Estimates for ideal, clean interfaces

{"formula": "InSb(111)A/BaAgSb(11-20) interface", "xc": "ML-r²SCAN+rVV10", "separation work [J m-2]": 0.94}
{"formula": "P6/mmm LaCu2(10-11) on Pm-3m BaNbO3(100)", "xc": "ML-r²SCAN+rVV10", "separation work [J m-2]": 1.99}
{"formula": "YPt3(110)/NiS(11-20) interface", "xc": "ML-r²SCAN+rVV10", "separation work [J m-2]": 2.33}
{"formula": "ZrRh3(110)/LiZnN(110) interface", "xc": "ML-r²SCAN+rVV10", "remark": "this method failed a lab check: work of separation", "separation work [J m-2]": 2.5}
{"formula": "Pnma YAlO3(001) on R-3m KLaO2(10-14)", "xc": "ML-r²SCAN+rVV10", "separation work [J m-2]": 0.94}
{"formula": "Zr(0001)/RuB2(110)", "xc": "ML-r²SCAN+rVV10", "remark": "this method has passed no lab check, and failed one on pairs that react", "ideal work of separation (W_sep) [J m-2]": 5.11}
{"formula": "Pt(001)/corundum-type Al2O3(11−20)", "xc": "ML-r²SCAN+rVV10", "remark": "this method failed a lab check: a work of adhesion's change between two substrates", "ideal work of separation (W_sep) [J m-2]": 1.45}
{"formula": "Ni(001) on Ti2N(110) (anti-rutile structure)", "xc": "ML-r²SCAN+rVV10", "remark": "this method has passed no lab check, and failed one on pairs that react", "ideal work of separation (W_sep) [J m-2]": 4.22}
{"formula": "Y2BiO2(001)/SrHfO3(010) interface", "xc": "ML-r²SCAN+rVV10", "remark": "this method failed a lab check: work of separation", "separation work [J m-2]": 1.13}
{"formula": "TaSe3(001)/ThO2(111) interface", "xc": "ML-r²SCAN+rVV10", "remark": "this method failed a lab check: work of separation", "separation work [J m-2]": 0.54}
{"formula": "tetragonal YSi2(001)/Pt5Se4(001) interface", "xc": "ML-r²SCAN+rVV10", "separation work [J m-2]": 1.67}
{"formula": "PtS(101)/BaWO4(001) interface", "xc": "ML-r²SCAN+rVV10", "separation work [J m-2]": 0.63}
{"formula": "cubic GeTe(110)/RbNdS2(10-14) interface", "xc": "ML-r²SCAN+rVV10", "separation work [J m-2]": 0.44}
{"formula": "ZrTe3(001)/Ti(10-10) interface", "xc": "ML-r²SCAN+rVV10", "separation work [J m-2]": 2.43}
{"formula": "PrB6(111)/Ag(111) interface", "xc": "ML-r²SCAN+rVV10", "separation work [J m-2]": 1.59}
{"formula": "Ta(100)/SnTe(100) interface", "xc": "ML-r²SCAN+rVV10", "remark": "this method failed a lab check: work of separation", "separation work [J m-2]": 2.64}
{"formula": "Ti2O3(01-12)/TaSb2(20-1) interface", "xc": "ML-r²SCAN+rVV10", "separation work [J m-2]": 1.42}
{"formula": "Hf(10-10)/CeO2(111) interface", "xc": "ML-r²SCAN+rVV10", "remark": "this method failed a lab check: work of separation", "separation work [J m-2]": 2.9}
{"formula": "PtSi(101)/Nb2GaC(0001) interface", "xc": "ML-r²SCAN+rVV10", "separation work [J m-2]": 4.4}
{"formula": "Y(0001)/Sr-terminated SrVO3(001)", "xc": "ML-r²SCAN+rVV10", "remark": "this method has passed no lab check, and failed one on pairs that react", "ideal work of separation (W_sep) [J m-2]": 1.36}
{"formula": "LaS(100)/MnTe(10-10) interface", "xc": "ML-r²SCAN+rVV10", "remark": "this method failed a lab check: work of separation", "separation work [J m-2]": 0.8}
{"formula": "CoPt(101)/PdSb2(111) interface", "xc": "ML-r²SCAN+rVV10", "separation work [J m-2]": 2.48}
{"formula": "YNi2(111)/WSe2(0001) interface", "xc": "ML-r²SCAN+rVV10", "remark": "this method failed a lab check: work of separation", "separation work [J m-2]": 1.43}
{"formula": "Ir(001)/SrSnO3(001)", "xc": "ML-r²SCAN+rVV10", "remark": "this method failed a lab check: a work of adhesion's change between two substrates", "ideal work of separation (W_sep) [J m-2]": 2.55}